# Properties predicted by machine learning for real and hypothetical materials (not first-principles results)

Q: What does ML-r2SCAN give for ScBaB5O10 (P21/c)?
A: The hole mass is 12 m_e.

Q: What does ML-r2SCAN give for potassium manganese tin arsenide (K17Mn2Sn3As11) (P2/c)?
A: The hole mass is 7 m_e.

Task: estimate the ML-r2SCAN+rVV10 result for Na4MgP2 (R-3m).
Answer: hole mass 1.6 m_e

Task: estimate the ML-r2SCAN+U+rVV10 result for manganese tin oxide (Mn3SnO8) (R-3m).
Answer: hole mass 4 m_e

Task: estimate the ML-r2SCAN result for calcium aluminum lead oxide (CaAl4PbO9) (P1).
Answer: hole mass 7 m_e

Q: What does ML-r2SCAN give for SiNF (P4/nmm)?
A: The hole mass is 1.3 m_e.

Task: estimate the ML-r2SCAN result for GdTa3S9 (P-1).
Answer: hole mass 1.3 m_e

Q: What does ML-r2SCAN give for thallium gold hafnium sulfide (Tl2Au2HfS4) (C2/m)?
A: The hole mass is 0.6 m_e.

Q: What does ML-r2SCAN+rVV10 give for lanthanum bismuth oxide (LaBi3O6) (P6/m)?
A: The hole mass is 2.6 m_e.

Task: estimate the ML-r2SCAN+rVV10 result for radium lutetium thallium oxide (RaLu4Tl2O8) (P-1).
Answer: hole mass 1.4 m_e

Task: estimate the ML-r2SCAN result for Rb6Li3SnAs3F22 (Fm-3m).
Answer: hole mass 5 m_e

Task: estimate the ML-r2SCAN+rVV10 result for RbAs2S4 (P-1).
Answer: hole mass 1.4 m_e

Task: estimate the ML-r2SCAN result for La3YPo3H3F3 (P1).
Answer: hole mass 0.8 m_e

Task: estimate the ML-r2SCAN result for strontium platinum oxide (Sr2PtO3) (Immm).
Answer: hole mass 1.6 m_e

Q: What does ML-r2SCAN give for Ba5Cu10Br12F18 (Immm)?
A: The hole mass is 2.3 m_e.

Task: estimate the ML-r2SCAN+U+rVV10 result for Zr2ScTiFe2Cl14 (Cm).
Answer: hole mass 16 m_e

Q: What does ML-r2SCAN+U give for vanadium tungsten oxide (V2W2O11) (P2_12_12_1)?
A: The hole mass is 5 m_e.

Task: estimate the ML-r2SCAN result for SrCaMgWN4 (Cm).
Answer: hole mass 2.1 m_e

Task: estimate the ML-r2SCAN+rVV10 result for C8H8N8Br7 (P-1).
Answer: hole mass 7 m_e

Task: estimate the ML-r2SCAN+U+rVV10 result for K3UMnBr4Cl6 (Pnnn).
Answer: hole mass 14 m_e

Task: estimate the ML-r2SCAN+rVV10 result for thallium neptunium sulfide (Tl8NpS6) (R-3).
Answer: hole mass 1.4 m_e

Task: estimate the ML-r2SCAN result for cesium rubidium indium oxide (CsRb4InO4) (Pbca).
Answer: hole mass 14 m_e

Q: What does ML-r2SCAN give for vanadium selenide (V2Se5) (C2/c)?
A: The hole mass is 1.7 m_e.

Task: estimate the ML-r2SCAN result for cesium calcium hydride (Cs3Ca2H7) (I4/mmm).
Answer: hole mass 1.8 m_e

Task: estimate the ML-r2SCAN+U result for calcium manganese molybdenum oxide (CaMnMoO6) (P-31c).
Answer: hole mass 6 m_e

Q: What does ML-r2SCAN+rVV10 give for rubidium palladium selenide (Rb2Pd3Se4) (Fddd)?
A: The hole mass is 1.6 m_e.

Task: estimate the ML-r2SCAN+rVV10, without spin-orbit coupling, averaged at 300 K, over all directions result for C16H10O2S (P-1).
Answer: mean hole mass 7 mₑ

Task: estimate the ML-r2SCAN+U result for CrMgSnO6 (P21).
Answer: hole mass 4 m_e

Task: estimate the ML-r2SCAN+rVV10 result for CaBi2Se4 (Pnma).
Answer: hole mass 1.0 m_e

Q: What does ML-r2SCAN give for LaAl3O6 (C2/c)?
A: The hole mass is 2.7 m_e.

Task: estimate the ML-HSE06 with spin-orbit coupling where it matters, averaged at 300 K, over all directions result for LiGePH3I3 (Cc) (carriers: holes).
Answer: mean hole mass in HSE06 0.5 mₑ

Q: What does ML-r2SCAN+rVV10 give for C8H9N3O (P-1)?
A: The hole mass is 7 m_e.